Output of a DFT surrogate (not first-principles results).

With ML-hybrid DFT (HSE06), we obtain for SrCuScS3 (P-3m1) an estimated band gap of 1.69 eV.